Estimates only: a machine-learned model predicted what each named method would give, and no value below is a calculation or measurement. Some random noise has been added.

Evaluating the complex binding energy (positive means attraction) for neutral defects for the phosphorus-sulfur pair (P<sub>Ge</sub>–S<sub>i</sub>) in diamond-cubic germanium (Fd-3m) with surrogate HSE06 gives 0.65 eV.
The entry for WB(112) coated with NiAl(110), with 4.3e14 atoms/cm² of S at the boundary (remark: this method has passed no lab check, and failed one on pairs that react) records the surrogate r2SCAN+rVV10 relaxed work of separation (impurity left on the energetically preferred surface) as 0.88 J m-2.
The surrogate HSE06 prediction for the E_b for neutral defects (positive = bound) of a substitutional Re atom next to a substitutional Cr atom in diamond cubic Si (Fd3̄m) is about 1.4 eV.
Surrogate HSE06 predicts the E_bind for neutral pair from neutral constituents (energy released on pairing) for Al replacing Si next to As replacing O in sinoite (disilicon dinitride oxide) to be 0.8 eV.
The value we adopt for the surrogate HSE06 pair stabilization energy (energy saved by combining two neutral defects into a neutral complex) of a single Sn atom replacing W and Bi substituting for W on neighbouring sites in single-layer WSe2 is about 1.1 eV.
The entry for P on a host lattice site placed at the Mo-on-Si(111) interface (remark: an idealized interface) records the surrogate r2SCAN dopant segregation energy as -1.2 eV.
Surrogate r2SCAN interface segregation energy (referenced to the dopant inside the semiconductor, negative if the best interface site attracts it) for an interface between PdCu3 (relaxed from COD 5910109) and Si(111) containing an extra C atom between lattice sites (remark: an idealized interface): -2.13 eV.
For reference, the surrogate r2SCAN interfacial work of separation for the Rh(111)/PtCoO2(01-12) boundary decorated with F impurities at 1.2e15 cm⁻² (remark: not checked against measurements) is 0.6 J m-2.
Density functional theory with surrogate r2SCAN puts the work of separation (relaxed, with the impurity staying on whichever surface gives the lower energy) for the Ag(001)/Sr-terminated SrHfO3(010) stack with an amount of B equivalent to 1.00 ML between the layers (remark: not checked against measurements) at 1.0 J m-2.
The table lists the surrogate HSE06 binding energy (positive if they attract) (between neutral defects) for an interstitial oxygen atom paired with an interstitial vanadium atom in diamond cubic Si as about 0.19 eV.
